Estimated by a model fitted to DFT

crystal & space group & system & functional & remark & result \\
\hline
GaAs (gallium(III) arsenide) & - & copper–sodium defect pair ($\mathrm{Cu_{Ga}}$–$\mathrm{Na_{Ga}}$) & ML-estimated HSE06 & shallow levels aren't counted & transition level ε(0/1−) measured from the VBM 0.22 eV \\
bixbyite scandium(III) oxide & - & beryllium–tantalum defect pair ($\mathrm{Be_{Sc}}$–$\mathrm{Ta_{Sc}}$) & estimated HSE06 & shallow levels aren't counted & transition level ε(1−/2−) measured from the VBM 5.66 eV \\
monoclinic gallia & - & magnesium–fluorine defect pair ($\mathrm{Mg_{Ga}}$–$\mathrm{F_{i}}$) & ML-HSE06 & shallow levels aren't counted & transition level ε(1−/2−) measured from the VBM 1.87 eV \\
rutile stannic oxide & #136 & boron–carbon defect pair ($\mathrm{B_{Sn}}$–$\mathrm{C_{Sn}}$) & ML-HSE06 & shallow levels aren't counted & transition level ε(0/1−) measured from the VBM 1.51 eV \\
alpha-Al2O3 & R-3c & Fe on Al's site next to Ni on Al's site & surrogate HSE06 & shallow levels aren't counted & transition level ε(0/1−) measured from the VBM 2.18 eV \\
CuAu-type In$_{0.5}$Ga$_{0.5}$As & - & fluorine–phosphorus defect pair ($\mathrm{F_{As}}$–$\mathrm{P_{Ga}}$), ordered alloy & surrogate HSE06 & shallow levels aren't counted & transition level ε(1+/0) measured from the VBM 0.51 eV \\
ceria (cerium(IV) oxide) & #225 & titanium–lithium defect pair ($\mathrm{Ti_{Ce}}$–$\mathrm{Li_{i}}$) & ML-HSE06 & shallow levels aren't counted & transition level ε(1+/0) measured from the VBM 3 eV \\
bixbyite indium sesquioxide & #206 & selenium–oxygen defect pair ($\mathrm{Se_{O}}$–$\mathrm{O_{i}}$) & ML-estimated HSE06 & shallow levels aren't counted & transition level ε(5+/2+) measured from the VBM 0.74 eV \\
2H-molybdenum(IV) sulfide & #194 & aluminum–nitrogen defect pair ($\mathrm{Al_{Mo}}$–$\mathrm{N_{S}}$) & estimated HSE06 & shallow levels aren't counted & transition level ε(2−/3−) measured from the VBM 1.06 eV \\
monoclinic hafnium dioxide & - & yttrium–nitrogen defect pair ($\mathrm{Y_{Hf}}$–$\mathrm{N_{i}}$) & estimated HSE06 & shallow levels aren't counted & transition level ε(1−/2−) measured from the VBM 2.86 eV \\
InGaZnO$_{4}$ (indium gallium zinc oxide) & #10 & silicon–chromium defect pair ($\mathrm{Si_{Zn}}$–$\mathrm{Cr_{i}}$), ordered alloy & ML-HSE06 & shallow levels aren't counted & transition level ε(5+/4+) measured from the VBM 0.87 eV \\
diamond cubic Si & Fd-3m & Se on Si's site next to interstitial vanadium (V, which isn't a vacancy) & estimated HSE06 & shallow levels aren't counted & transition level ε(2+/1+) measured from the VBM 0.12 eV \\
GaN (gallium(III) nitride) & - & indium–vacancy defect pair ($\mathrm{In_{Ga}}$–$\mathrm{V_{Ga}}$) & estimated HSE06 & shallow levels aren't counted & transition level ε(0/1−) measured from the VBM 1.39 eV \\
4H-carborundum & #186 & magnesium–tin defect pair ($\mathrm{Mg_{Si}}$–$\mathrm{Sn_{C}}$) & ML-predicted HSE06 & shallow levels aren't counted & transition level ε(0/1−) measured from the VBM 1.78 eV \\
GaP (gallium(III) phosphide) & - & silicon–manganese defect pair ($\mathrm{Si_{Ga}}$–$\mathrm{Mn_{i}}$) & ML-HSE06 & shallow levels aren't counted & transition level ε(2+/1+) measured from the VBM 0.83 eV \\
C (carbon) & #227 & niobium–phosphorus defect pair ($\mathrm{Nb_{C}}$–$\mathrm{P_{C}}$) & ML-predicted HSE06 & shallow levels aren't counted & transition level ε(1+/0) measured from the VBM 2.97 eV \\
Ge (germanium) & - & pair made of a substitutional antimony impurity and vanadium in an interstitial position & ML-estimated HSE06 & shallow levels aren't counted & transition level ε(2+/1+) measured from the VBM 0.38 eV \\
Si$_{2}$N$_{2}$O (disilicon dinitride oxide) & #36 & nitrogen–oxygen divacancy ($\mathrm{V_{N}}$–$\mathrm{V_{O}}$) & ML-HSE06 & shallow levels aren't counted & transition level ε(3+/1+) measured from the VBM 0.7 eV \\
rhombohedral LaAlO3 & R-3c & Be on La's site next to Ga on Al's site & ML-predicted HSE06 & shallow levels aren't counted & transition level ε(0/1−) measured from the VBM 0.71 eV \\
ordered Hf$_{0.5}$Zr$_{0.5}$O$_{2}$ & #7 & calcium–antimony defect pair ($\mathrm{Ca_{Hf}}$–$\mathrm{Sb_{Zr}}$), ordered alloy & surrogate HSE06 & shallow levels aren't counted & transition level ε(1−/3−) measured from the VBM 4.21 eV \\
β-trisilicon tetranitride & #176 & arsenic–oxygen defect pair ($\mathrm{As_{N}}$–$\mathrm{O_{i}}$) & ML-HSE06 & shallow levels aren't counted & transition level ε(1+/0) measured from the VBM 1.04 eV \\
AlAs (aluminium arsenide) & - & oxygen–chromium defect pair ($\mathrm{O_{As}}$–$\mathrm{Cr_{i}}$) & surrogate HSE06 & shallow levels aren't counted & transition level ε(1+/0) measured from the VBM 1.1 eV \\
hexagonal lanthanum(III) oxide & - & nitrogen–scandium defect pair ($\mathrm{N_{O}}$–$\mathrm{Sc_{La}}$) & ML-HSE06 & shallow levels aren't counted & transition level ε(2+/0) measured from the VBM 2.24 eV \\
zinc-blende ZnS & F-43m & Ca on Zn's site next to Na on Zn's site & ML-predicted HSE06 & shallow levels aren't counted & transition level ε(0/1−) measured from the VBM 0.17 eV \\